Estimates, from a fitted model

Each compound, then its ML-estimated Debye temperature [K]
Cs₂Ru₂O₇ [Fd3̄m] 172
TaSe₁.₈₂S₀.₁₈ 202
FeSe0.9341O0.0289 204
InPAu5 129
Sr₃Nb₂NiO₉ 471
Si₄B₃Ir₇ 308
YNiGe2 [Cmcm] 338
Li₂SmSc₁₀Ge₈ 397
TaPt4Ge12 229
Fe₂MgSb₂ 267
Sm3La4Cd13 187
KTe3 [P-1] 145
Pr₃Sn₃Si₇ 307
TaCu₂Ge [Fm3̄m] 252
Mg(P₂Ni₃)₂ 396
Cd₂Ge 231